A fitted model's guesses for materials that may not exist.

Formula  Symmetry  System  Method  Surface energy per unit area [J m-2]
Mg4Zr  P-6m2  (0001) surface  ML-r²SCAN  0.8
U8VMo2Ge  Imm2  (013) surface  ML-r²SCAN+rVV10  2.4
Sc5Si3B  P63/mcm  (21-30) surface  ML-r²SCAN  1.6
Ge2AsTe4(131) slab  C2/m  -  ML-r²SCAN+rVV10  0.3
Cd3Na14Sb4O20(010) slab  P1  -  ML-r²SCAN  0.7
Gd2NCl2  P-3m1  (10-12) surface  ML-r²SCAN  0.4
Zn6IrCu  P-6m2  (0001) surface  ML-r²SCAN  1.0
PtAu2In2Bi2  C2/m  (101) surface  ML-r²SCAN+rVV10  0.8